Estimates, from a fitted model

Columns: ML-estimated volume per atom [Å³ per atom]; ML-estimated melting point [kelvins]; ML-estimated enthalpy of formation [eV per atom]
HgH₁₀N₂I₄O | 17.47, 497, -0.47
Rb₃Ge₄Ni | 30.6, 928, -0.28
Fe₂Na₄Cs₂O₅ | 17.23, 1138, -1.60
BaGe2Pt2 | 21.4, 1546, -0.82
AsBr₀.₆NCl₁.₄ | 24.5, 324, -0.20
TlSmSe (P-62m, No. 189) | 26.7, 1522, -1.32
NSF | 17.04, 261, -0.31
InCuNb₂O₈ | 11.45, 1577, -2.28